The following values are all machine-learning estimates of the named functional's results, rather than calculations or measurements. Some random noise has been added.

For a system consisting of substitutional Zr on the Ce site immediately neighbouring a single C interstitial in CeO2, the surrogate HSE06 pair stabilization energy (energy saved by combining two neutral defects into a neutral complex) is about 2.7 eV.
For a defect pair in GaP (F-43m) with the C-on-P substitution next to the Co_i defect (remark: all defects neutral), we find the surrogate HSE06 defect-pair binding energy to be 1.88 eV.
For the binding energy (cost of moving the two defects far apart, all species neutral) of Sb on the Cd sublattice with the Si_Te substitutional defect as its nearest neighbour in zinc-blende CdTe, surrogate HSE06 yields 1.9 eV.
System: the B-on-W substitution and a single Nb atom replacing W on neighbouring sites in monolayer WS2; functional: surrogate HSE06; defect binding energy (pair and separate parts all uncharged, positive means bound): about 1.0 eV.
What does surrogate HSE06 give for the pair dissociation energy (energy needed to split the neutral pair into isolated neutral defects) of AlAs with a single Na atom replacing Al sitting right next to Nb substituting for Al? about 2.47 eV.
